Values estimated by a neural network for real and hypothetical materials:

At the ML-DFT (r2SCAN) level, the V$_{\mathrm{Au}}^{0}$ defect in Cs$_4$CaAl$_2$Au$_6$ (Pmn2$_1$, orthorhombic) (Au-rich limit) shows a ΔE$_f$ of 1.06 eV. At the ML-DFT (r2SCAN) level, a neutral In vacancy defect (Vac_In) in AgBe2InS4 (I-42m, tetragonal) (under indium-rich conditions) shows a ΔE$_f$ of 4.27 eV. At the ML-DFT (r2SCAN) level, a neutral N vacancy in La4TiN5 (Im-3m) (N-rich) shows a ΔE$_f$ of 2.80 eV. At the ML-r2SCAN+rVV10 level, the V$_{\mathrm{Se}}^{0}$ defect in CsHgBiSe$_3$ (P2$_1$/c, monoclinic) (Se-rich limit) shows a ΔE$_f$ of 1.43 eV.